Rough figures, taken from calculations and perturbed at random

1. β-Ga2O3 (C2/m), Al on Ga's site next to interstitial Li: approximate DFT-HSE06 pairing energy (energy released on pairing) for neutral defects 0.39 eV
2. rutile tin dioxide, calcium incorporated on the tin sublattice (Ca_Sn): approximate DFT-HSE06 acceptor ionization energy (0/-) 0.71 eV